Estimates, from a fitted model

Keep in mind that the ML-estimated volume per atom of Y4Ge6Rh7 is 17.32 Å³.
The tabulated ML-estimated heat of formation of TbPrRhClO4 is -2.67 eV/atom.
Update: CuDy0.3Nd0.7Ge ML-estimated elastic constant C13 is 66 GPa.
Sample: Fe6Te6H12O24. Known ML-estimated band gap E_g: 2.4 electron volts.
Note that the room-temperature ML-estimated Knoop hardness of AlFe1.7Mn0.3B2 is 4.45 GPa.
Panel (b): Zn0.45Sn1.55Al2, room-temperature ML-estimated highest zone-center phonon frequency 299 cm⁻¹.
The ML-estimated ε_∞ of Al2H6Te3O12 is 3.5 at ambient temperature.
As discussed, the ML-estimated atomic volume of Ba2GaCoPO3 is 17.48 Å³.
HfPt2 has a room-temperature ML-estimated Debye temperature of 262 kelvin.
The ML-estimated energy gap of NaIn2Ag3Te5 is 0.93 eV.
Similarly, the ML-estimated Debye temperature of monoclinic Cl4Mo (P21/c, monoclinic) is 180 kelvins.
<!-- NbC2 ML-estimated tensile modulus: 518 GPa -->